Machine-learning estimates, not calculations

| formula | functional | remark | work of separation [J/m²] |
|---|---|---|---|
| SrH2(100)/CaF2(110) stack | ML-predicted r²SCAN+rVV10 | - | 0.82 |
| ScPd3(110)/Pt5Se4(001) stack | ML-predicted r²SCAN+rVV10 | - | 2.02 |
| GaP(111)A/ThO2(111) stack | ML-predicted r²SCAN+rVV10 | - | 1.27 |
| Fm-3m YB12(111) on R-3 CaSnO3(0001) | ML-predicted r²SCAN+rVV10 | this method failed a lab check: work of separation | 0.64 |
| La2BiO2(101)/AlP(100) stack | ML-predicted r²SCAN+rVV10 | this method failed a lab check: work of separation | 1.52 |
| I4/mcm Hf2Si(001) on I-4 BAsO4(100) | ML-predicted r²SCAN+rVV10 | this method failed a lab check: work of separation | 3.93 |
| ZrIr3(111)/DyH2(111) stack | ML-predicted r²SCAN+rVV10 | - | 2.96 |
| C2/m Nb2Se(001) on P6222 TaGe2(10-10) | ML-predicted r²SCAN+rVV10 | - | 1.99 |
| W(110)–TaSi2(0001) interface | ML-predicted r²SCAN+rVV10 | this method has passed no lab check, and failed one on pairs that react | 5.1 |
| NiO(100)/Pb2O3(10-1) stack | ML-predicted r²SCAN+rVV10 | - | 1.11 |
| TiSi(110)/PdCoO2(01-15) stack | ML-predicted r²SCAN+rVV10 | - | 3.71 |
| V3Sb(110)/InGaP2(100) [zincblende (110)] stack | ML-predicted r²SCAN+rVV10 | this method failed a lab check: work of separation | 4.07 |
| TeO2(110)/SiO2(100) (P41212) stack | ML-predicted r²SCAN+rVV10 | - | 2.45 |
| P3221 SiO2(01-11) on Pm-3m RbAu(110) | ML-predicted r²SCAN+rVV10 | - | 1.24 |
| La4Ti3O12(0001)/ZnF2(101) stack | ML-predicted r²SCAN+rVV10 | - | 0.79 |
| Au(111)/TiNiSn(110) stack | ML-predicted r²SCAN+rVV10 | this method failed a lab check: work of separation | 2.92 |
| I4/mcm Cr5B3(001) on I41/a SrMoO4(001) | ML-predicted r²SCAN+rVV10 | this method failed a lab check: work of separation | 2.33 |
| Fd-3m Pd13Te3(111) on P63/mmc Zr(0001) | ML-predicted r²SCAN+rVV10 | - | 4.41 |
| IrGe4(10-11)/TaB(010) stack | ML-predicted r²SCAN+rVV10 | - | 4.01 |
| Sm(0001)/Ta3B2(110) stack | ML-predicted r²SCAN+rVV10 | - | 3.67 |
| 1T'-MoTe2(001)/NdZn(100) stack | ML-predicted r²SCAN+rVV10 | - | 1.64 |
| Ca(111)–layered boron nitride-structured BN(0001) interface | ML-predicted r²SCAN+rVV10 | this method failed its lab check | 0.18 |
| Fm-3m TaN(100) on P-3m1 SnS2(0001) | ML-predicted r²SCAN+rVV10 | this method failed a lab check: work of separation | 1.61 |
| SrHg(110)/Bi2O2Se(103) stack | ML-predicted r²SCAN+rVV10 | this method failed a lab check: work of separation | 1.41 |
| Ga(010) on Y-ended YB2(11−21) (aluminium diboride structure) | ML-predicted r²SCAN+rVV10 | this method has passed no lab check, and failed one on pairs that react | 2.22 |
| Mo3Ge(111)/YPO4(100) stack | ML-predicted r²SCAN+rVV10 | this method failed a lab check: work of separation | 1.23 |
| AlB2-type YSi2(11-20)/PbF2(111) stack | ML-predicted r²SCAN+rVV10 | this method failed a lab check: work of separation | 1 |
| WTe2(001)/AlP(110) stack | ML-predicted r²SCAN+rVV10 | this method failed a lab check: work of separation | 0.25 |
| P-4m2 InGaAs2(100) [zincblende (110)] on R-3m Ba2NF(10-14) | ML-predicted r²SCAN+rVV10 | - | 0.9 |
| BaF2(110)/CuNbO3(110) stack | ML-predicted r²SCAN+rVV10 | - | 0.96 |
| CaTiO3(001)/Y2O3(110) stack | ML-predicted r²SCAN+rVV10 | - | 1.4 |
| ScPd3(111)/PdF4(100) stack | ML-predicted r²SCAN+rVV10 | this method failed a lab check: work of separation | 4.17 |